Surrogate-model predictions

Task: estimate the ML-estimated r2SCAN+rVV10 result for cubic CaTe(100) with a cubic KMgF3(100) overlayer.
Answer: work of separation W_sep 0.45 J/m^2